Q: What does ML-r2SCAN+rVV10 give for Sc7Sb2Te2 (No. 44)?
A: The D_calc is 5.12 g cm⁻³.

Q: What does ML-r2SCAN meta-GGA give for Ba3AlNb2O9 (No. 164)?
A: The reflectivity at the dip wavelength is 3.9 %.

Q: What does ML-r2SCAN meta-GGA give for LaDyS3 (No. 11)?
A: The C66 is 39.0 GPa.

Task: estimate the ML-r2SCAN meta-GGA result for ordered Hf0.5Ti0.5Zn12Cu2Pt3 (No. 47).
Answer: R(550 nm) 62.3 %

Task: estimate the ML-r2SCAN meta-GGA result for HoOsB4 (No. 55).
Answer: lowest unscreened intraband plasma energy over electric-field directions 2.59 eV

Q: What does ML-r2SCAN meta-GGA give for a neutral Ti vacancy (VTi) in Cd2TiSn2O8 (No. 12) (titanium-rich environment)?
A: The ΔEf without atomic relaxation is 17.1 eV.

Task: estimate the ML-r2SCAN+rVV10 result for Ba4NiSe3 (C2).
Answer: cohesive energy of the solid 4.44 eV atom⁻¹

Task: estimate the ML-r2SCAN meta-GGA result for HfZr6In5 (No. 10).
Answer: Fermi-level density of states 0.80 per eV per atom